Output of a DFT surrogate for possibly hypothetical materials (not simulated directly).

When Rb$_3$Co$_4$Ag$_6$PdSe$_{14}$ (C2/m) is calculated with ML-DFT (r2SCAN), the mean interband ε2 from 800 to 2500 nm is 13.

When RbBe$_4$Te$_4$ (C2/m) is calculated with ML-DFT (r2SCAN), the states at Fermi level is 0.19 per eV per atom.

When Ag$_6$Zn$_2$Si (Imm2) is calculated with ML-DFT (r2SCAN), the resistivity times mean free path along worst axis is 16 ×10⁻¹⁶ Ω m².

We ran ML-DFT (r2SCAN) on Ti6Zn6Cr2Ir9 (P-6m2) and found that its permittivity at 633 nm (ε1) is 11.